Machine-learning estimates, not calculations

Substitutional W on the Hf site with one Ta atom in place of a host Hf atom as its nearest neighbour in HfO2 (Pca21) was studied in surrogate HSE06 (remark: shallow levels aren't counted), where its transition level above valence band (+2/+1) equals 3.32 eV.